Estimates for ideal, clean interfaces

compound  functional  remark  interfacial work of separation [J m⁻²]
I4/m Nb5Te4(110) on C2/c Nb2O5(100)  surrogate r2SCAN+rVV10  this method failed a lab check: work of separation  0.7
Pt(001) deposited on PbWO$_{4}$(101) (scheelite type)  surrogate r2SCAN+rVV10  this method failed a lab check: a work of adhesion's change between two substrates  0.8
Ta(110) deposited on Bi$_{2}$O$_{3}$(−101) (bismite type)  surrogate r2SCAN+rVV10  this method failed a lab check: a work of adhesion's change between two substrates  2.7
CsPbF$_{3}$(100) on top of Na$_{2}$HgO$_{2}$(001)  surrogate r2SCAN+rVV10  -  0.5
AlB$_{2}$(10-11) on top of hexagonal C(0001)  surrogate r2SCAN+rVV10  -  0.4
HfTe$_{2}$(0001) on top of Au(100)  surrogate r2SCAN+rVV10  -  0.8
Ti$_{3}$SiC$_{2}$(10-12) on top of CuGaO$_{2}$(01-12)  surrogate r2SCAN+rVV10  this method failed a lab check: work of separation  2.1
NiSb(10-10) on top of Ni(111)  surrogate r2SCAN+rVV10  -  2.4
CrB(010) on top of BiInO$_{3}$(110)  surrogate r2SCAN+rVV10  this method failed a lab check: work of separation  1.8
LuPd(111) on top of SrBi$_{2}$O$_{4}$(100)  surrogate r2SCAN+rVV10  this method failed a lab check: work of separation  1
KAgO(101) on top of SrZnO$_{2}$(100)  surrogate r2SCAN+rVV10  -  0.8
B$_{6}$O(01-12) on top of ZnSiN$_{2}$(010)  surrogate r2SCAN+rVV10  -  3.8
Hf$_{2}$Te(001) on top of ZrW$_{2}$(100)  surrogate r2SCAN+rVV10  -  2.5
BaAg$_{2}$(011) on top of TaO$_{2}$(100)  surrogate r2SCAN+rVV10  -  1.1
InS(100) on top of AuI(001)  surrogate r2SCAN+rVV10  -  0.1
MoSi$_{2}$(001) on top of HgCdTe$_{2}$(112) [zincblende (110)]  surrogate r2SCAN+rVV10  this method failed a lab check: work of separation  1
NaScO$_{2}$(10-14) on top of Te$_{2}$SO$_{7}$(010)  surrogate r2SCAN+rVV10  -  0.3
Pm-3m YbHg(100) on Pnna GeAsSe(001)  surrogate r2SCAN+rVV10  this method failed a lab check: work of separation  2.2
P63/mmc Ti3SiC2(0001) on Pm-3m TiTc(110)  surrogate r2SCAN+rVV10  -  4.9
Fm-3m ErSb(100) on Cmcm Hf3AlN(010)  surrogate r2SCAN+rVV10  -  2.3
Os(0001) on top of Ba$_{3}$V$_{2}$O$_{8}$(0001)  surrogate r2SCAN+rVV10  this method failed a lab check: work of separation  0.5
TaSi$_{2}$(10-10) on top of trigonal SiO$_{2}$(10-11)  surrogate r2SCAN+rVV10  this method failed a lab check: work of separation  2.8
Sn(100) on top of BaNbO$_{3}$(111)  surrogate r2SCAN+rVV10  -  2.2
ScS(100) on top of Nb$_{3}$Ge(100)  surrogate r2SCAN+rVV10  -  2